Estimates, from a fitted model

For each compound: ML-estimated band gap E_g [eV]; ML-estimated thermal conductivity [W/mK]
Gd2PbS5: 1.54, 1.02
BaMnSnSe3.95S0.05: 1.68, 0.86
RbAlGe5O12: 4.94, 2.68
Co5Ge(PbS3)4: 0.95, 1.23
BaMgSiS4: 4.20, 1.23
Ca6Ga2SnSe11: 2.20, 0.81
Lu0.87Ga0.13N: 2.07, 3.75
ClBr: 2.50, 1.24
Bi2S2.4Se0.6: 0.89, 0.77
Mg0.9Ba0.1F2: 11.07, 5.0
Nd0.03La2.97CuInSe7: 1.81, 0.75
Cd1.8Sr0.2SSe: 2.14, 2.19
GdB0.9Al0.1Sb2O8: 3.53, 4.11
Al5Sn(PbS3)4: 2.31, 0.76
La0.75Pr0.25SiP3: 1.04, 1.74
Al0.05Ga0.95N: 3.43, 48.3
Rb0.5K0.5B3As2S10: 2.72, 1.47
SrRbErTe3 (Cmcm): 2.30, 1.06
InAg1.75Sb5.75Se10.34Te0.66: 0.91, 0.50
Al2Ca3Si2.85Ge0.15O12: 7.07, 6.3
SrNaSbSe3: 1.73, 0.69
Ge3Sb3W2Br3O12: 2.47, 1.39
Ga2SiPbS6: 2.78, 0.91
YbZnPO: 1.71, 3.98
RuS0.2Se1.8: 0.90, 7.9
SrAu(VO3)5: 1.83, 1.91
Cd0.05Cu0.95TaN2: 1.59, 7.5
Li0.29Na0.71AsSe2: 1.70, 0.81
Ru0.94Ti0.06S1.9: 1.32, 14.5
Al0.86In0.14N: 4.64, 15.5
Gd2BeS4: 3.00, 1.69
Mn2SSe: 2.92, 3.27